## Mn11FeGe11BO36 [#1]
ML-hybrid DFT (HSE06) results
estimated E_g: 2.35 eV

## C19H11Cl2MnCo3 [#2]
ML-r2SCAN+rVV10 results
electron effective mass: 5.5 m₀

## NaAgGeS3 [#9]
ML-r2SCAN+rVV10 results
electron effective mass: 0.36 m₀

## indium diiodide [#52]
ML-r2SCAN+rVV10 results
remark: without LO-TO splitting
ω_max(Γ): 187 cm^-1

## Ta3Sc on amorphous Al2O3
ML-DFT (r2SCAN) results
remark: a learned potential made the glass
W_sep (unrelaxed): 3.73 J/m²

## R3m InSe(0001) on P-421m BaS3(100)
ML-r2SCAN+rVV10 results
remark: this method failed a lab check
separation work: 0.26 J/m²

## Mg9Mn6P15Br6O44 [#160]
ML-hybrid DFT (HSE06) results
estimated E_g: 4.61 eV

## SrRh2Bi2 [#139], (110) slab
ML-r2SCAN+rVV10 results
WF: 3.66 eV

## amorphous Zn80Ga17In3 oxide
ML-r2SCAN+rVV10 results
remark: a learned potential made the glass
ΔE_f: -1.63 eV per atom

## amorphous GaTbO3 on GaN
ML-r2SCAN with hybrid band edges results
remark: a learned potential made the glass; this method failed a lab check; 4f levels left out
conduction band offset (GaTbO3 relative to GaN): 0.99 eV

## Cu3TaTe2Se2 [#35]
ML-DFT (r2SCAN) results
isotope-pure κ_ph at T = 300 K, averaged over directions (BTE, r2SCAN): 4.6 W/m·K

## Sr3Ga4O4 [#12]
ML-DFT (r2SCAN) results
modulus of rigidity: 39.8 GPa

## Ti7Ge2Ru10 [#2]
ML-DFT (r2SCAN) results
estimated E_g: 0.00 eV

## DyOH [#129], (101) slab
ML-DFT (r2SCAN) results
remark: 4f levels left out
IP: 5.45 eV

## Ba4V3Mn5 [#38]
ML-DFT (r2SCAN) results
Drude plasma energy ħΩ_p: 1.56 eV

## In2TeS2 [#109]
ML-r2SCAN+rVV10 results
electron effective mass: 0.268 m₀